Formula, Symmetry, Case, Theory, Remark, Result
amorphous HfO2–Nb3Cr interface, -, -, ML-r²SCAN, a learned potential made the glass; this method failed a lab check, effective work function 3.73 eV
bilayer Nb2GeTe4, -, -, ML-r2SCAN+rVV10, this method failed a lab check, work of adhesion 0.328 J m-2
Sc8TiIrS8O8, Pnc2, -, ML-r²SCAN, -, m_h 1.85 m_0
amorphous Al2O3/Nb2O5-doped HfO2 (7.7 mol% Al2O3 and 1.6 mol% Nb2O5), -, -, ML-r2SCAN with HSE06's shift, a learned potential made the glass; this method failed a lab check, estimated E_g (Tauc) 4.85 eV
amorphous Ge21Sb12S67, -, -, ML-r2SCAN with HSE06's shift, a learned potential made the glass; this method failed a lab check, estimated E_g (Tauc) 2.35 eV
Mg2SiP2Se, "I-4m2, tetragonal", temperature: 300, ML-r2SCAN+rVV10, -, "lattice contribution to the thermal conductivity at 300 K (directional average, single isotope per element, r2SCAN + BTE) 19.7 W/(m·K)"
BiFeO4(100) slab, "I41md, tetragonal", -, ML-r2SCAN+U+rVV10, -, vacuum work function 6.75 eV
ZrN(100)/single-layer WS2 junction, -, -, ML-r2SCAN+rVV10, -, rigid work of separation 1.05 J m-2